* Ge24Sb34Se42 glass: ML-DFT-HSE06 (remark: a learned potential made the glass) estimated bandgap energy with band tails omitted 1.5 eV
* rocksalt magnesium oxide, Li(Mg) defect, at the chemical potential limit most favorable to the defect: ML-r2SCAN with HSE06 band edges (remark: further charges may be stable) E_form (EF at midgap) -0.8 eV
* MnCu2Ba3O9 [P-3m1]: ML-r2SCAN+U ωp 1.8 eV
* WSe2 (0001) with a Bi2Te2Se (0001) overlayer, lattice match 2: ML-r2SCAN+rVV10 with HSE06 band edges valence band offset ΔEv (positive if lower in WSe2) -0.3 eV
* Y2Zn2TaN5 [C2]: ML-DFT-r2SCAN r2SCAN high-frequency relative permittivity 7.1
* AlPtMnHf [F-43m]: ML-DFT-r2SCAN modulus of rigidity 104 GPa
* NbV2KO8 [P1]: ML-DFT-r2SCAN estimated energy band gap 2.7 eV
* amorphous Zn83Sn12In5 oxide: ML-r2SCAN+rVV10 (remark: a learned potential made the glass) gravimetric density 5.9 g/cc
* NaMnNi8H3C3O15 [I4/m]: ML-r2SCAN+U B0 138 GPa
* crystalline Ti3WN4 on an amorphous Al2O3 substrate: ML-DFT-r2SCAN (remark: a learned potential made the glass; this method failed a lab check) effective work function of the metal on the dielectric 3.4 eV
* non-crystalline SiYOx (Si:Y = 55:45): ML-DFT-HSE06 (remark: a learned potential made the glass) estimated Eg including tail states 5.7 eV
* Os(0001) on LaInO3(100) (orthorhombic perovskite structure): ML-r2SCAN+rVV10 with HSE06 band edges Schottky barrier height for electrons 1.6 eV
* Cu4VNbMgCa6O16 [P-1]: ML-DFT-r2SCAN CBM effective mass 4 m₀
* Mg2SiO4 [Fd-3m]: ML-DFT-r2SCAN static dielectric constant κ 8
* CoPtTb [Pnma]: ML-DFT-r2SCAN ωp 2.3 eV
* Cu10MgY [P-62m]: ML-DFT-r2SCAN estimated energy band gap 0.0 eV
* interface of GaAs1−xSbx (x = 0.6875) with Al0.875Ga0.125As0.4375Sb0.5625, pseudomorphic on GaAs(001): ML-HSE06 + spin-orbit coupling (remark: this method failed a lab check) conduction band offset ΔEc (positive if lower in GaAs0.3125Sb0.6875) -0.1 eV
* Y5Si3 contact on In2AsP (001): ML-DFT-r2SCAN interface energy -1.3 J/m^2
* Se6H8N2Te3 [Cm]: ML-r2SCAN+rVV10 estimated energy band gap 0.8 eV
* Hf0.77Mg0.23O1.77 glass: ML-r2SCAN+rVV10 (remark: a learned potential made the glass) Young modulus 148 GPa
* Zn4NaAsP2 (0001) surface [R-3m]: ML-DFT-r2SCAN E_vac − E_VBM 2.3 eV
* YAP (yttrium orthoaluminate), Va(O) defect: ML-DD-RSH-CAM (remark: further charges may be stable) (+/0) defect level above the top of the valence band 5.0 eV
* SnHgSrO4 [Imma]: ML-DFT-r2SCAN estimated energy band gap 1.3 eV
* Zr0.39Ti0.3Si0.21Ge0.1O2 glass: ML-DFT-r2SCAN (remark: a learned potential made the glass) static dielectric constant 16